ML estimates for materials that may not exist (not calculations):

SrTiSiO5 (C2/c), Nb on Ti's site, in the growth that favours it most | ML-r2SCAN with HSE06 band edges (remark: further charges may be stable) | defect formation energy at mid-gap -1.02 eV